tetragonal NaCuTe (space group P4/nmm), vacancy on the Te sublattice (VTe)
functional: ML-HSE06
remark: further charges may be stable
(0/−1) defect level above the top of the valence band: 1.45 eV

triclinic Na6SmY3I2O14 (space group P-1), N substitutional on O (NO)
functional: ML-HSE06
remark: further charges may be stable; 4f levels left out
(0/−1) defect level above the top of the valence band: 2.00 eV

cubic Li3NbO4 (space group I-43m), W substitutional on Nb (WNb)
functional: ML-DD-RSH-CAM
remark: further charges may be stable
(0/−1) defect level above the top of the valence band: 5.95 eV

rhombohedral BiGaO3 (space group R-3c), antisite Ga on the Bi sublattice (GaBi)
functional: ML-r2SCAN with HSE06 band edges
remark: further charges may be stable
(0/−1) defect level above the top of the valence band: 2.93 eV

benitoite-type BaSnSi3O9, Cl substitutional on O (ClO)
functional: ML-DD-RSH-CAM
remark: further charges may be stable
(0/−1) defect level above the top of the valence band: 6.85 eV

monoclinic Zr(SeO3)2 (space group P2_1/c), vacancy on the Zr sublattice (VZr)
functional: ML-HSE06
remark: further charges may be stable
(0/−1) defect level above the top of the valence band: 1.47 eV

tetragonal BaMgAsF (space group P4/nmm), O substitutional on F (OF)
functional: ML-HSE06
remark: further charges may be stable
(0/−1) defect level above the top of the valence band: 0.14 eV

orthorhombic GeO (space group Pnma), Sb substitutional on Ge (SbGe)
functional: ML-r2SCAN+rVV10 with HSE06 band edges
remark: further charges may be stable
(0/−1) defect level above the top of the valence band: 1.87 eV